Surrogate-model predictions

formula & functional & remark & work of separation (WoS) [J/m^2] \\
\hline
molybdenum(100)/Rb2PtS2(001) stack & estimated r²SCAN+rVV10 & this method failed a lab check: work of separation & 0.43 \\